These calculated values have been blurred a little, so none is exact

According to approximate HSE06, O-site S complexed with Hf-site Zr (SO–ZrHf) in monoclinic hafnia has a transition level above valence band (+2/0) of 1.85 eV.

At the approximate r2SCAN level, Au migration by the interstitial mechanism in SiC in F-43m (3C, charge +1) shows a migration barrier (in all three dimensions) of 1.52 eV.

According to approximate HSE06, migration of the F$_{O}$–V$_{O}$ pair in θ-aluminum oxide (3+ charge state) (remark: The guest and the vacancy have formal charges of one sign, so they may repel, and be kept together only by the definition) has a migration barrier (along [0 1 0]) of 2.57 eV.

At the approximate HSE06 level, Ga-site Al complexed with an O self-interstitial (Al$_{Ga}$–O$_{i}$) in monoclinic gallium(III) oxide (remark: the host may rearrange around Al_Ga–O_i(+2)) shows a binding energy (positive if they attract) (Al_Ga(0) + O_i(+1) + h⁺ → Al_Ga–O_i(+2)) of 0.18 eV.

At the approximate HSE06 level, Hf on Zr's site next to interstitial H in monoclinic ZrO2 in P21/c shows a binding energy (positive if they attract) (Fermi level at the conduction band's bottom) of -0.44 eV.

According to approximate HSE06, Si on Al's site next to a vacancy of N in wurtzite AlN in P63mc has a transition level above valence band (+2/+1) of 3.49 eV.